Learned estimates of DFT results (not first-principles results).

[ML-r2SCAN meta-GGA] Ca4GeAs (P4/mmm, tetragonal), neutral calcium-site vacancy, Ca-rich: energy of formation = 0.86 eV
[ML-r2SCAN meta-GGA] ThMnC (P42/mmc, tetragonal), neutral carbon-site vacancy, C-rich: energy of formation = 1.94 eV
[ML-r2SCAN meta-GGA] YCuSn (P-62m, hexagonal), neutral copper-site vacancy, Cu-rich: energy of formation = 0.71 eV
[ML-r2SCAN meta-GGA] Sc4YZn3 (R-3m, rhombohedral), neutral scandium-site vacancy, Sc-rich: energy of formation = 1.72 eV
[ML-r2SCAN meta-GGA] La13Fe5Ni6Pd12 (R-3, rhombohedral), neutral iron-site vacancy, Fe-rich: energy of formation = 0.41 eV
[ML-r2SCAN meta-GGA] LaZn2 (Imma), neutral La vacancy, La-rich: energy of formation = 2.59 eV
[ML-r2SCAN meta-GGA] Ru2RhGa3 (Cmmm, orthorhombic), neutral gallium-site vacancy, Ga-rich: energy of formation = 2.57 eV
[ML-r2SCAN meta-GGA] Zr6Sc9Sb5C20 (I4/mmm), neutral Sb vacancy, Sb-rich: energy of formation = 1.23 eV
[ML-r2SCAN meta-GGA] AgAsSeO6 (P312, trigonal), neutral arsenic-site vacancy, As-rich: energy of formation = 7.89 eV
[ML-r2SCAN meta-GGA] Y2NiSi (Amm2, orthorhombic), neutral yttrium-site vacancy, Y-rich: energy of formation = 3.32 eV
[ML-r2SCAN+rVV10] Mg2HgZn2Se5 (C2, monoclinic), neutral selenium-site vacancy, Se-rich: energy of formation = 2.32 eV
[ML-r2SCAN meta-GGA] Ag4Al6O19 (Imm2, orthorhombic), neutral oxygen-site vacancy, O-rich: energy of formation = 0.05 eV
[ML-r2SCAN meta-GGA] Nd2CdSi2 (P4/mbm, tetragonal), neutral silicon-site vacancy, Si-rich: energy of formation = 1.95 eV
[ML-r2SCAN meta-GGA] TiC (titanium carbide) (Fm-3m, cubic), neutral carbon-site vacancy, C-rich: energy of formation = 0.82 eV
[ML-r2SCAN meta-GGA] BiGaTeO6 (P312, trigonal), neutral gallium-site vacancy, Ga-rich: energy of formation = 8.91 eV
[ML-r2SCAN meta-GGA] MnCd3 (P63/mmc, hexagonal), neutral manganese-site vacancy, Mn-rich: energy of formation = 0.32 eV